Machine-learning estimates, not calculations

formula, theory, work of separation [J m-2]
RbCaF3(110) with a Cu2HgSiTe4(001) overlayer, ML-r2SCAN+rVV10, 0.35